Machine-learning estimates, not calculations

{"formula": "orthorhombic Si2N2O (disilicon dinitride oxide)", "sg": "Cmc21, orthorhombic", "case": "H in an interstitial position complexed with a Be dopant on a Si site", "xc": "ML-HSE06 hybrid DFT", "remark": "shallow levels aren't counted", "ε(0/-1) − E_v [eV]": 0.78}
{"formula": "4H-silicon carbide", "case": "Ru dopant on a C site complexed with a Ge dopant on a Si site", "xc": "ML-estimated HSE06 hybrid DFT", "remark": "shallow levels aren't counted", "ε(+2/+1) − E_v [eV]": 1.68}
{"formula": "bixbyite yttria", "case": "Li in an interstitial position complexed with an Al dopant on an Y site", "xc": "ML-HSE06 hybrid DFT", "remark": "shallow levels aren't counted", "ε(+1/0) − E_v [eV]": 5.01}
{"formula": "GaN (gallium nitride)", "case": "Sn dopant on a Ga site complexed with a Hf dopant on a Ga site", "xc": "ML-HSE06 hybrid DFT", "remark": "shallow levels aren't counted", "ε(+2/+1) − E_v [eV]": 3.09}